Values estimated by a neural network for materials that may not exist (not first-principles results).

When Sr2LuAlZnS6 (space group P-1) (at 300 K) is calculated with ML-r²SCAN, the four phonon percent of heat carrying phonons scattering is 7.5.

When FeNbMoO7 (space group P-1) (at 300 K) is calculated with ML-r²SCAN+U, the four phonon percent of heat carrying phonons scattering is 27.6.